Neural-network predictions

Calculations on Ge2N2S in P6_3/mmc with ML-r2SCAN yield a F_vib including zero-point energy at 50 K of 73.0 meV per atom.
Calculations on Na2MgSiS4 in C2/c with ML-r2SCAN+rVV10 yield a F_vib including zero-point energy at 50 K of 43.1 meV per atom.
With ML-r2SCAN, we obtain for La2GaInO6 in C2/m a F_vib including zero-point energy at 50 K of 55.3 meV per atom.
Calculations on Pd4SeS7 in P31m with ML-r2SCAN yield a F_vib including zero-point energy at 50 K of 40.6 meV per atom.
Calculations on CoIrPO6 in P-31c with ML-r2SCAN+U yield a F_vib including zero-point energy at 50 K of 81.5 meV per atom.
With ML-r2SCAN+rVV10, we obtain for Na3Sr3AlSb4 in P6_3mc a F_vib including zero-point energy at 50 K of 21.5 meV per atom.
With ML-r2SCAN, we obtain for V3Sn in Pm-3n a F_vib including zero-point energy at 50 K of 35.7 meV per atom.
With ML-r2SCAN+U, we obtain for Rb4LaCo4F15 in Pbcm a F_vib including zero-point energy at 50 K of 39.0 meV per atom.
Calculations on Cr2Al in I4/mmm with ML-r2SCAN yield a F_vib including zero-point energy at 50 K of 48.1 meV per atom.
With ML-r2SCAN, we obtain for Sr3Ir4Ge4 in I-43m a F_vib including zero-point energy at 50 K of 25.8 meV per atom.
With ML-r2SCAN, we obtain for InCrO2 in R-3m a F_vib including zero-point energy at 50 K of 61.1 meV per atom.
Calculations on LiAlMo2O8 (lithium aluminum molybdate) in C2/c with ML-r2SCAN yield a F_vib including zero-point energy at 50 K of 77.1 meV per atom.
Calculations on Sr2MnWO6 in I4/m with ML-r2SCAN yield a F_vib including zero-point energy at 50 K of 56.9 meV per atom.
Calculations on ScV2In4 in P2_1/m with ML-r2SCAN yield a F_vib including zero-point energy at 50 K of 25.7 meV per atom.
With ML-r2SCAN+rVV10, we obtain for Na3In2I9 in R-3c a F_vib including zero-point energy at 50 K of 13.3 meV per atom.
With ML-r2SCAN, we obtain for Sr5Al9Au6 in C2/m a F_vib including zero-point energy at 50 K of 27.4 meV per atom.
Calculations on Na4ZrZn2SeS5 in P4nc with ML-r2SCAN+rVV10 yield a F_vib including zero-point energy at 50 K of 32.8 meV per atom.
Calculations on Zn2V3O8 in P1 with ML-r2SCAN+U yield a F_vib including zero-point energy at 50 K of 70.7 meV per atom.
With ML-r2SCAN, we obtain for AcAl7Ga8N16 in P2_1 a F_vib including zero-point energy at 50 K of 83.4 meV per atom.
Calculations on Li5MgZnAs3 in P3m1 with ML-r2SCAN yield a F_vib including zero-point energy at 50 K of 42.0 meV per atom.
With ML-r2SCAN+U, we obtain for CoIrAsO6 in P-31c a F_vib including zero-point energy at 50 K of 73.4 meV per atom.
With ML-r2SCAN, we obtain for Zn3Ge8O17 in P-1 a F_vib including zero-point energy at 50 K of 70.6 meV per atom.
With ML-r2SCAN+rVV10, we obtain for Cs2Sr13Te3As6Se2 in P-1 a F_vib including zero-point energy at 50 K of 18.3 meV per atom.
Calculations on BaCuP2O7 in P-1 with ML-r2SCAN+U yield a F_vib including zero-point energy at 50 K of 87.0 meV per atom.
With ML-r2SCAN, we obtain for YIn4GaN6 in Pmc2_1 a F_vib including zero-point energy at 50 K of 62.2 meV per atom.
Calculations on In3P11 in Cm with ML-r2SCAN yield a F_vib including zero-point energy at 50 K of 45.7 meV per atom.
With ML-r2SCAN+U, we obtain for GeMoO3 in P21/m a F_vib including zero-point energy at 50 K of 66.2 meV per atom.
With ML-r2SCAN+U, we obtain for BiScRu4 in I4_1md a F_vib including zero-point energy at 50 K of 28.9 meV per atom.
Calculations on GeOsO4 in P2/c with ML-r2SCAN yield a F_vib including zero-point energy at 50 K of 76.4 meV per atom.
Calculations on Zr3Ti3Mn4Sn2O24 in C2/c with ML-r2SCAN+U yield a F_vib including zero-point energy at 50 K of 74.2 meV per atom.
With ML-r2SCAN, we obtain for Sr2Zn2Sb3 in C2/m a F_vib including zero-point energy at 50 K of 19.2 meV per atom.
With ML-r2SCAN, we obtain for Mn2Ge2As3P in C2 a F_vib including zero-point energy at 50 K of 34.4 meV per atom.